Machine-learning estimates, not calculations

* wurtzite AlN, complex of substitutional C on the N sublattice and W in place of one Al atom: surrogate HSE06 (remark: shallow levels aren't counted) transition level above valence band (-1/-2) 5.58 eV